Estimates, from a fitted model

Columns: ML-estimated average atomic volume [Å³]; ML-estimated Debye temperature [K]
Hg2CO2I2 is 25.9 112
CuEu₂Na₄Se₅ is 25.0 219
Dy₂RbBr₅ is 32.5 142
Bi₂ZnAlO₆ is 13.16 329
P21/c Na0.8Li0.2VSeO5 is 13.49 359
KBAsO₄F is 13.49 378
P9H5Br2IFO2 is 19.49 190
CuLa₂RbS₄ is 25.9 254
monoclinic SrBaAs₂H₂O₈ (P2₁/c) is 13.47 347
AlNaSiH₂O₅ is 10.48 563
ZnKP₃O₉ is 14.37 387
I10AuN18F5 is 24.2 120
LaCa₂As₂ is 27.5 272
AgNbSe₂ is 20.4 201
PH12N3SO4 is 9.04 343
Yb2Cu2Pb is 22.0 186
Pna21 Ca3Nd2B4O12 is 11.91 496
Ba₄F₇FeGa₅O₉ is 14.15 356